Estimated by a model fitted to DFT

When Cmcm ZrTe5(010) on I222 Ag2BaSnS4(010) is calculated with ML-r2SCAN+rVV10 (remark: this method failed a lab check: work of separation), the ideal work of separation is 0.3 J/m².
When hexagonal WS2(0001) grown on rhombohedral PrAlO3(0001) is calculated with ML-r2SCAN+rVV10, the ideal work of separation is 0.4 J/m².
We ran ML-r2SCAN+rVV10 on Ta(110) in contact with MgTiO3(10−14) (ilmenite structure) (remark: this method failed a lab check: a work of adhesion's change between two substrates) and found that its ideal work of separation is 2 J/m².
When monoclinic BiVO4(110) grown on fergusonite GdNbO4(110) is calculated with ML-r2SCAN+rVV10, the ideal work of separation is 1.4 J/m².
When cubic V3Ge(100) grown on orthorhombic NiSi(001) is calculated with ML-r2SCAN+rVV10, the ideal work of separation is 3.5 J/m².
When tetragonal MnGa(001) grown on cubic ZrO2(110) is calculated with ML-r2SCAN+rVV10 (remark: this method failed a lab check: work of separation), the ideal work of separation is 1.7 J/m².
We ran ML-r2SCAN+rVV10 on bcc W(110) grown on cubic AgSbF6(110) (remark: this method failed a lab check: work of separation) and found that its ideal work of separation is 2.8 J/m².
When cubic ScAl3(110) grown on tetragonal LaCuOSe(102) is calculated with ML-r2SCAN+rVV10 (remark: this method failed a lab check: work of separation), the ideal work of separation is 1.6 J/m².